Estimates, from a fitted model

Columns: ML-estimated elastic stiffness c_44 [GPa]; ML-estimated thermal conductivity k [W/(cm K)]; ML-estimated Debye temperature [K]
HgSn3Na12Te12Se = 7.6 0.0046 145
CaTlF3 = 22.4 0.014 263
NbPdAu = 87 0.40 285
Be2HfC2 = 163 0.41 720
CuVCr = 76 0.22 410
F2 = 1.66 0.023 157
SrPdSO6 = 36.5 0.035 376
Hf3P4 = 67 0.052 351
Mn2N = 94 0.10 493
Ni4HoGe = 65 0.14 344
Au0.15Pd0.85 [Fm-3m, cubic] = 74 0.64 258
LaSn2 = 33.3 0.12 218
CoNi6Ir = 133 0.71 418
K3LiCr2O8 = 13.3 0.018 307
CdFe2Te4 = 18.2 0.021 165
MgTa2Co3O9 = 77 0.028 472